Surrogate-model predictions

tetragonal tantalum tetratelluride (110) with a hexagonal rhenium (10-10) overlayer by estimated r2SCAN+rVV10 → interfacial work of separation 1.98 J m-2
Pm-3m HoHg(110) on P-3m1 La2O3(0001) by estimated r2SCAN+rVV10 (remark: this method failed a lab check: work of separation) → interfacial work of separation 1.43 J m-2
tetragonal tin dioxide (110) with a cubic vanadium nitride (100) overlayer by estimated r2SCAN+rVV10 (remark: this method failed a lab check: work of separation) → interfacial work of separation 1.49 J m-2
cubic antiperovskite Sr3BiN (110) with a rhombohedral indium fluoride (10-14) overlayer by estimated r2SCAN+rVV10 → interfacial work of separation 1.9 J m-2
orthorhombic scandium(III) selenide (001) with a full-Heusler Co2MnGe (110) overlayer by estimated r2SCAN+rVV10 (remark: this method failed a lab check: work of separation) → interfacial work of separation 1.48 J m-2
Co(0001) on B-ended TiB2(0001) (aluminium diboride structure) by estimated r2SCAN+rVV10 (remark: this method has passed no lab check, and failed one on pairs that react) → interfacial work of separation 5.17 J m-2
tetragonal platinum(II) sulfide (101) with a cubic LaPb3 (100) overlayer by estimated r2SCAN+rVV10 (remark: this method failed a lab check: work of separation) → interfacial work of separation 2.13 J m-2
rhombohedral indium monoselenide (0001) with a rhombohedral lithium tantalate (11-20) overlayer by estimated r2SCAN+rVV10 → interfacial work of separation 0.27 J m-2
monoclinic HgCdO2 (010) with a cubic cadmium telluride (110) overlayer by estimated r2SCAN+rVV10 → interfacial work of separation 0.66 J m-2
hexagonal tungsten carbide (11-20) with a cubic FeNi3 (100) overlayer by estimated r2SCAN+rVV10 → interfacial work of separation 4.96 J m-2
FeB-structured titanium monosilicide (210) with a copper (111) overlayer by estimated r2SCAN+rVV10 (remark: this method has passed no lab check, and failed one on pairs that react) → interfacial work of separation 2.88 J m-2
trigonal germanium dioxide (10-11) with a rhombohedral barium hexafluorostannate (01-12) overlayer by estimated r2SCAN+rVV10 → interfacial work of separation 1.09 J m-2
orthorhombic strontium stannate (010) with a tetragonal bismuth oxychloride (001) overlayer by estimated r2SCAN+rVV10 → interfacial work of separation 0.57 J m-2
monoclinic cobalt monogermanide (110) with an orthorhombic cobalt monoboride (110) overlayer by estimated r2SCAN+rVV10 → interfacial work of separation 4.32 J m-2
hexagonal magnesium diboride (10-11) with a hexagonal terbium (0001) overlayer by estimated r2SCAN+rVV10 → interfacial work of separation 3 J m-2
body-centered cubic lithium (110) with a tetragonal dimolybdenum nitride (100) overlayer by estimated r2SCAN+rVV10 → interfacial work of separation 2.11 J m-2